Estimates from a network trained on simulations for materials that may not exist:

With ML-DFT (r2SCAN), we obtain for Ca3InGa2Rh2Au in R3m a daylight through a 10 nm film of 32 %.